Surrogate-model predictions

wurtzite GaN in P63mc, (V_Ga + C_i) complex by ML-predicted HSE06 hybrid DFT => association energy for (V_Ga–C_i)^+1 formed from V_Ga^0 + C_i^+1 (positive = bound) 5.11 eV
HfO2 in Pca21, (Ta_Hf + K_i) complex by estimated HSE06 hybrid DFT => association energy for (Ta_Hf–K_i)^-2 formed from Ta_Hf^-3 + K_i^+1 (positive = bound) 1.21 eV
InGaZnO4 in P2/m, (Ge_In + Ti_Zn) complex, chemically ordered alloy by ML-predicted HSE06 hybrid DFT => association energy for p-type limit, EF = Ev (positive = bound) -0.5 eV
Si-I, (Bi_Si + Co_i) complex by ML-estimated HSE06 hybrid DFT => association energy for (Bi_Si–Co_i)^+2 formed from Bi_Si^+1 + Co_i^+1 (positive = bound) -0.42 eV
alpha-Al2O3 in R-3c, Sn on Al's site next to interstitial F by ML-predicted HSE06 hybrid DFT => association energy for (Sn_Al–F_i)^+1 formed from Sn_Al^+1 + F_i^0 (positive = bound) 0.18 eV
β-Ga2O3, (Ti_Ga + Co_i) complex by surrogate HSE06 hybrid DFT => association energy for (Ti_Ga–Co_i)^+1 formed from Ti_Ga^0 + Co_i^+1 (positive = bound) 0 eV
wurtzite BeO, (N_O + Si_Be) complex by ML-predicted HSE06 hybrid DFT => association energy for (N_O–Si_Be)^-3 formed from N_O^-1 + Si_Be^-2 (positive = bound) -0.02 eV
wurtzite ZnO in P63mc, (As_Zn + Zn_O) complex by ML-HSE06 hybrid DFT => association energy for (As_Zn–Zn_O)^+2 formed from As_Zn^+1 + Zn_O^+1 (positive = bound) 1.35 eV
4H-SiC, (Pt_Si + N_i) complex by ML-predicted HSE06 hybrid DFT => association energy for p-type limit, EF = Ev (positive = bound) 0.81 eV
HfZrO4 in Pc, (C_O + Re_Zr) complex, chemically ordered alloy by ML-HSE06 hybrid DFT => association energy for neutral defects (positive = bound) 2.75 eV